Formula; Symmetry; System; Theory; IP [eV]
KZnSb; P63/mmc; (0001) surface; ML-DFT (r2SCAN); 1.46
Bi2Sn2O7; Fd-3m; (100) surface; ML-DFT (r2SCAN); 5.50